Estimated by a model fitted to DFT

crystal	symmetry	case	method	remark	result
2H-WS2	P63/mmc	O at a site normally held by S with Sn at a site normally held by W as its nearest neighbour	ML-predicted HSE06	shallow levels aren't counted	location of ε(0/-1) above the valence band edge 0.24 eV
germanium	-	Al-on-Ge substitution next to a single Pd atom replacing Ge	ML-estimated HSE06	-	pair binding energy (Al_Ge(-1) + Pd_Ge(-1) → Al_Ge–Pd_Ge(-2)) 0.03 eV
alpha-Al2O3	R-3c	lithium replacing an aluminum atom paired with titanium at an aluminum site	ML-predicted HSE06	-	equilibrium binding energy at the conduction band's bottom -0.91 eV
rutile SnO2	-	Nb(i), q = +3	ML-estimated r2SCAN	-	migration barrier 1.46 eV
bulk 2H-WSe2	-	Mo in interstitial configuration with charge +1	surrogate HSE06	-	long-range migration barrier 1.52 eV
zinc-blende GaSb	-	single W atom replacing Ga as a nearest neighbour of Si at a site normally held by Sb	ML-HSE06	shallow levels aren't counted	ε(0/-1) above the valence band maximum 0.75 eV
rhombohedral LiTaO3	-	vacancy-assisted N on O sites (with V_O) in charge state -1	surrogate r2SCAN	-	migration enthalpy 3.76 eV
HfZrO4	Pc	Sc on Hf's site next to Zn on Zr's site, an ordered alloy	estimated HSE06	-	pair binding energy at total charge 0 0.8 eV
monoclinic ZrO2	P21/c	nearest-neighbor pair of an extra, interstitial fluorine atom and an arsenic atom occupying an oxygen site	estimated HSE06	-	binding energy (positive if they attract) (As_O(+5) + F_i(-1) → As_O–F_i(+4)) 2.44 eV
HfSiO4	I41/amd	Br_O-Hf_Si pair	ML-HSE06	shallow levels aren't counted	charge transition level (-2/-3) below the conduction band minimum 0.44 eV
bixbyite In2O3	-	nearest-neighbor pair of a Cu interstitial and a Cl_O substitution	ML-HSE06	-	charge-conserving binding energy for Cl_O(+1) + Cu_i(+1) → Cl_O–Cu_i(+2) -0.21 eV
rock-salt MgO	-	one K atom in place of a host Mg atom directly beside a single Re atom replacing Mg	ML-estimated HSE06	-	binding energy (positive if they attract) (K_Mg(-1) + Re_Mg(-1) → K_Mg–Re_Mg(-2)) -0.22 eV
4H-SiC	-	C atom occupying a Si site next to a Li atom at an interstitial site	estimated HSE06	-	binding energy (Fermi level at the valence band's top) 0.56 eV
InGaZnO4	P2/m	Mg on Zn's site next to Sc on Ga's site, an ordered alloy	ML-predicted HSE06	-	binding energy evaluated at the conduction band's bottom 0.02 eV
In0.5Ga0.5As, with In and Ga in alternate (001) planes (the real alloy is mostly random)	-	Mg_Ga-Zn_In complex	ML-estimated HSE06	shallow levels aren't counted	transition level above valence band (0/-1) 0.04 eV
rhombohedral LaAlO3	-	Si replacing a La atom next to W at a La site	estimated HSE06	-	binding energy (positive if they attract) (Si_La(+1) + W_La(+3) → Si_La–W_La(+4)) 0.53 eV
polar orthorhombic HfO2	-	K at an interstitial site and a single C interstitial side by side	ML-HSE06	-	association energy for C_i(-2) + K_i(+1) → C_i–K_i(-1) 0.83 eV
cubic BAs	-	Cd in place of one B atom paired with Y at a B site	estimated HSE06	-	binding energy at E_F = mid-gap -0.02 eV
cuprite Cu2O	-	Al atom occupying a Cu site next to an I_O substitution	estimated HSE06	-	binding energy (positive if they attract) (Fermi level at mid-gap) 0.53 eV
α-quartz SiO2	P3221	complex of a K interstitial and a Na atom at an interstitial site	ML-HSE06	-	complex binding energy for total charge +2 -0.96 eV
wurtzite GaN	-	B on Ga's site next to interstitial Mn	surrogate HSE06	-	binding energy of the complex formed via B_Ga(0) + Mn_i(0) → B_Ga–Mn_i(0) 1.07 eV
beta-Ga2O3	C2/m	Cd_Ga-In_Ga complex	estimated HSE06	-	binding energy with pair and constituents neutral 0.01 eV
AlAs	F-43m	Ta migration by the vacancy mechanism, zinc-blende, on Al's site, paired with a vacancy of Al, charge -1	ML-estimated r2SCAN	-	migration enthalpy 2.06 eV
silicon	-	V_Si-Na_i pair	estimated HSE06	shallow levels aren't counted	transition level for +1/0 relative to the VBM 0.23 eV